In place of calculations or measurements, all entries below give a machine-learned model's estimate of what the named method would yield. Some random noise has been added.

What does ML-predicted DFT (r2SCAN) give for the segregation energy (best interface site versus semiconductor bulk, negative values favour pile-up) of Cl at an interstitial site at the plane of contact between Ta0.7Ga0.3O2.2 and Si(001) (remark: an idealized interface; a learned potential made the glass)? about -5.00 eV.
With ML-predicted DFT (r2SCAN), the segregation energy (negative when the best interface site is more stable than a site inside the semiconductor) for the Sc interstitial at the interface of Y2Zr2O7 on Si3Ge(001) (remark: an idealized interface; a learned potential made the glass) is -3.0 eV.
Entry for the defect in diamond cubic silicon made by adding interstitial O to a dopant-vacancy complex of composition Zn3V: ML-predicted hybrid DFT (HSE06) interstitial detachment energy (cost of moving the added interstitial far from the cluster, all species neutral) = 2.0 eV.
Question: For the defect in Si-I made by adding interstitial Zr to the vacancy-centred BiV cluster, what is the capture energy (drop in energy on adding one neutral interstitial to the neutral cluster) in ML-predicted hybrid DFT (HSE06)? Answer: 3.2 eV.
The table lists the ML-predicted hybrid DFT (HSE06) complex binding energy (neutral pair from neutral constituents, > 0 is attractive) for Ru(Ge)–S(i) in zinc blende Si0.5Ge0.5 (alloy with ordered site occupancy) as 1.49 eV.
Result for the tantalum–platinum complex (Ta(Ge)–Pt(Ge)) in zinc-blende SiGe (long-range-ordered alloy), ML-predicted hybrid DFT (HSE06) level, pairing energy for neutral pair from neutral constituents (energy cost of separating the pair): 1.53 eV.
Our ML-predicted hybrid DFT (HSE06) estimate of the pairing energy (neutral pair from neutral constituents, positive = bound) for N on O's site next to Te on O's site in Cu2O (Pn-3m) is about 0.4 eV.
Going by ML-predicted DFT (r2SCAN), the work of separation after relaxation for Rh(001) bonded to MoN(10-11) (δ-MoN structure) with S at an areal density of 5.8 nm^-2 in between (remark: not checked against measurements) should be 1.5 J m-2.
Within the ML-predicted hybrid DFT (HSE06) approximation, the trapping energy (energy released when the neutral cluster binds one more neutral interstitial) for interstitial N added to the vacancy-centred N4V cluster in Si takes the value 1.8 eV.
According to ML-predicted hybrid DFT (HSE06), the E_bind (> 0 is attractive) for neutral defects for the (Mg(Al)–W(i)) defect complex in alpha-alumina (R-3c, rhombohedral) equals 6.3 eV.
